Estimated by a model fitted to DFT

Q: What does surrogate r²SCAN+rVV10 give for P63/mmc Nb2AlC(0001) on P4/mmm BaNb4O6(100)?
A: The work of separation is 3.6 J/m2.

Q: What does surrogate r²SCAN+rVV10 give for a TaSb$_2$(20-1)/Rh(100) junction?
A: The work of separation is 3.3 J/m2.

Q: What does surrogate r²SCAN+rVV10 give for a Lu(10-11)/YNiSb(100) junction (remark: this method failed a lab check: work of separation)?
A: The work of separation is 2.5 J/m2.

Q: What does surrogate r²SCAN+rVV10 give for P4/nmm ZrSiS(001) on P63/mmc NbSe2(0001)?
A: The work of separation is 0.33 J/m2.

Q: What does surrogate r²SCAN+rVV10 give for a CaS(100)/Na$_2$O(111) junction?
A: The work of separation is 0.37 J/m2.

Task: estimate the surrogate r²SCAN+rVV10 result for a Hf$_3$Ge$_2$(100)/WSi$_2$(001) junction.
Answer: work of separation 3.65 J/m2

Task: estimate the surrogate r²SCAN+rVV10 result for Ag(001) on VC(110) (rock salt structure) (remark: this method has passed no lab check, and failed one on pairs that react).
Answer: work of separation 2.47 J/m2

Q: What does surrogate r²SCAN+rVV10 give for a SrGa$_2$Te$_4$(010)/trigonal La$_2$O$_3$(0001) junction?
A: The work of separation is 0.6 J/m2.

Task: estimate the surrogate r²SCAN+rVV10 result for a Hf$_3$Ge$_2$(100)/Bi$_2$Al$_4$O$_9$(010) junction (remark: this method failed a lab check: work of separation).
Answer: work of separation 2.16 J/m2

Task: estimate the surrogate r²SCAN+rVV10 result for a Hf$_2$S(10-10)/Ni$_2$In$_3$(0001) junction.
Answer: work of separation 2.07 J/m2

Q: What does surrogate r²SCAN+rVV10 give for a FePt(001)/Ca$_2$Ta$_2$O$_7$(100) junction (remark: this method failed a lab check: work of separation)?
A: The work of separation is 1.13 J/m2.

Q: What does surrogate r²SCAN+rVV10 give for R-3m Bi(01-12) on R-3m RbTbS2(10-14) (remark: this method failed a lab check: work of separation)?
A: The work of separation is 0.35 J/m2.